compound & theory & valence-band edge of InP above that of InGaO$_{3}$ [eV] \\
\hline
F$\bar{4}$3m InP(110) deposited on P6$_{3}$/mmc InGaO$_{3}$(0001) & ML-r2SCAN+rVV10 with HSE06 band edges & 2.5 \\